Q: What does ML-r2SCAN meta-GGA give for Zr6NiTe2 [No. 189]?
A: The ε2 at 5 eV excluding the intraband (Drude) term is 9.5.

Task: estimate the ML-r2SCAN meta-GGA result for Sr2Ga7P4 [Pmn21].
Answer: ρ 4.67 g/cm^3

Task: estimate the ML-r2SCAN meta-GGA result for Sc10Al9Se4S12 [No. 6].
Answer: phonon cutoff frequency 427 cm-1

Q: What does ML-r2SCAN meta-GGA give for a neutral Na vacancy in NaCN [Pmmn] (Na-rich)?
A: The energy of formation with atoms fixed at their unrelaxed positions is 5.01 eV.

Task: estimate the ML-r²SCAN+rVV10 and r²SCAN result for Be2Sr3O5 [No. 119].
Answer: Eb (hole polaron) 285 meV

Task: estimate the ML-r2SCAN meta-GGA result for Mg3PdBi [No. 42].
Answer: rms Fermi velocity ⟨v_F²⟩^(1/2) 7.35 ×10⁵ m/s

Q: What does ML-r²SCAN, against HSE06's band edges give for a Mg interstitial in orthorhombic AgInS2?
A: The deepest defect level measured from the nearest band edge is 0.300 eV.

Q: What does ML-r²SCAN+rVV10 give for Pd5Te3 [No. 63]?
A: The wavelength of the dip in reflectivity is 451 nm.

Task: estimate the ML-r2SCAN meta-GGA result for Ti4MoBi [No. 12].
Answer: interband ε2 averaged over 800–2500 nm 36.7

Task: estimate the ML-r2SCAN meta-GGA result for Sc4Zn5Ga20Cu2Ni2Ag4 [No. 5].
Answer: interband ε2 averaged over 800–2500 nm 53.2

Task: estimate the ML-r2SCAN meta-GGA result for CaLa8Mg3Pb4O24 [C2/c].
Answer: constant-volume specific heat capacity at 298 K 0.341 J/(g K)

Task: estimate the ML-r²SCAN shifted to the HSE06 gap result for Li5Ti3Cu5Pt2Pb5 [No. 4].
Answer: E_onset (direct absorption, α = 1/μm) 1.08 eV

Q: What does ML-DD-RSH-CAM give for a Zr atom occupying a La lattice site in La3CuSiSe7 [No. 173] (remark: further charges may be stable)?
A: The (+/0) charge transition level below the CBM is 0.72 eV.

Task: estimate the ML-r2SCAN meta-GGA result for Dy4SbTeSe2 [No. 10].
Answer: ρλ figure of merit along the worst transport axis 29.8 ×10⁻¹⁶ Ω m²

Q: What does ML-r2SCAN meta-GGA give for Rh2Pd5Si3 [No. 36]?
A: The rms Fermi velocity ⟨v_F²⟩^(1/2) is 3.15 ×10⁵ m/s.

Q: What does ML-r²SCAN+rVV10 give for Nb5Te4(110)/LaZn(110)?
A: The shortest distance across the interface is 2.70 Å.